compound  symmetry  system  theory  remark  result
a-S-Ge-As (33 at.% Ge and 10 at.% As, balance S)  -  -  ML-r2SCAN+D3  a learned potential made the glass  energy of formation per atom -0.21 eV per atom
Mg₃Al₂As₄  P3̄m1  Fe substitutional on Al, in the growth that favours it most  ML-r2SCAN with HSE06 band edges  further charges may be stable  defect formation energy at mid-gap 0.52 eV